Properties predicted by machine learning (not first-principles results):

We ran ML-r2SCAN+rVV10 on a learned potential's paths on migration of the Li interstitial in tetragonal KLiO (P4/nmm, tetragonal) (ion charge: 1, path: the easiest) and found that its migration barrier is 0.34 eV.
We ran ML-r2SCAN on a learned potential's paths on Sr migration by the vacancy mechanism in SrLaAsS (R3m) (charge: 2, path: the easiest) and found that its migration barrier is 1.86 eV.
When Na vacancy diffusion in tetragonal NaInCr2O8 (I-4m2, tetragonal) (ion charge: 1, path: the easiest) is calculated with ML-HSE06 on a learned potential's paths, the migration barrier is 1.56 eV.
When O vacancy diffusion in tetragonal lead monoxide (P4/nmm, tetragonal) (path: the easiest) is calculated with ML-r2SCAN+rVV10 on a learned potential's paths, the migration barrier is 0.47 eV.
When Si migration by the vacancy mechanism in TaSi2 (I4/mmm) (path: the easiest) is calculated with ML-r2SCAN on a learned potential's paths, the migration barrier is 0.49 eV.
When migration of the Cu interstitial in orthorhombic Na2CuSb (Cmcm, orthorhombic) (ion charge: 1, path: the easiest) is calculated with ML-r2SCAN+rVV10 on a learned potential's paths, the migration barrier is 0.31 eV.
When O vacancy diffusion in tetragonal bismuth(III) oxide (P-42_1c, tetragonal) (ion charge: -2, path: the easiest) is calculated with ML-HSE06 on a learned potential's paths, the migration barrier is 0.57 eV.
When N vacancy diffusion in triclinic C24H40N2O12 (P-1, triclinic) (ion charge: 2, path: the easiest) is calculated with ML-r2SCAN on a learned potential's paths, the migration barrier is 1.35 eV.
We ran ML-r2SCAN+rVV10 on a learned potential's paths on Cd vacancy diffusion in orthorhombic Ca4Be3Cd3Se2S8 (P2_12_12, orthorhombic) (ion charge: 2, path: the easiest) and found that its migration barrier is 0.72 eV.
We ran ML-r2SCAN+rVV10 on a learned potential's paths on Ag vacancy diffusion in tetragonal Ag2InGaTe4 (I-42m, tetragonal) (ion charge: 1, path: the easiest) and found that its migration barrier is 0.68 eV.
We ran ML-r2SCAN on a learned potential's paths on Cd vacancy diffusion in hexagonal Zr3TiCd4Bi4O18 (P6_3/m, hexagonal) (ion charge: 2, path: the easiest) and found that its migration barrier is 1.63 eV.
When Ba vacancy diffusion in hexagonal BaAgAs (P6_3/mmc, hexagonal) (path: the easiest) is calculated with ML-r2SCAN+rVV10 on a learned potential's paths, the migration barrier is 1.62 eV.
We ran ML-r2SCAN on a learned potential's paths on Cd migration by the interstitial mechanism in CdGeP2 (I-42d) (charge: 2, path: the easiest) and found that its migration barrier is 0.22 eV.
When Te vacancy diffusion in rhombohedral BaSrTe2 (R-3m, rhombohedral) (ion charge: -2, path: the easiest) is calculated with ML-HSE06 on a learned potential's paths, the migration barrier is 1.72 eV.
When Ga vacancy diffusion in tetragonal BGaSb2 (P-4m2, tetragonal) (ion charge: 3, path: the easiest) is calculated with ML-r2SCAN+rVV10 on a learned potential's paths, the migration barrier is 1.89 eV.
When migration of the Mn interstitial in triclinic Hf12Mn6ZnN7 (P-1, triclinic) (path: the easiest) is calculated with ML-r2SCAN on a learned potential's paths, the migration barrier is 0.98 eV.